Compound; Space group; Functional; Compression modulus [GPa]
ordered LaSi3.5Sn2.5N2F; Cmc21; ML-r2SCAN meta-GGA; 61
Cs2Mg2Te2Se; C2/m; ML-r²SCAN+rVV10; 19.8
Ag8Ge2SeO11; Cm; ML-r2SCAN meta-GGA; 75
InAlWO6; P-31c; ML-r2SCAN meta-GGA; 188
Cs2OSeCl4; Cmcm; ML-r2SCAN meta-GGA; 12.2
ScV2Te4; Cm; ML-r2SCAN meta-GGA; 50.4
RuAu2Zn5; I4/mmm; ML-r2SCAN meta-GGA; 144
La2CoInO6; P21/c; ML-r2SCAN meta-GGA; 177
Mg3Zn4C4; P2/m; ML-r2SCAN meta-GGA; 88
Cs2Ti3O5; C2/m; ML-r²SCAN+U; 60
YSc3Ag4; P4/nmm; ML-r2SCAN meta-GGA; 83
Sr8P5Se; Pmm2; ML-r²SCAN+rVV10; 43.8